Machine-learning estimates for real and hypothetical materials (not first-principles results)

V(110)/SrO(001)
functional: ML-r²SCAN+rVV10
remark: this method failed a lab check
interface separation energy: 1.28 J/m^2